# Output of a DFT surrogate

[ML-r²SCAN] amorphous Ni34Co36N30 (remark: a learned potential made the glass): density = 7.36 g cm⁻³
[ML-r²SCAN] amorphous ZnInZrOx (Zn:In:Zr = 81:13:6) (remark: a learned potential made the glass): DC dielectric constant = 13.9
[ML-r²SCAN+rVV10] C30H22Bi2S6 (P-1): effective mass of electrons = 2.35 mₑ
[ML-HSE06] PuHo6Cs4O16 (R3c): electronic dielectric constant = 3.64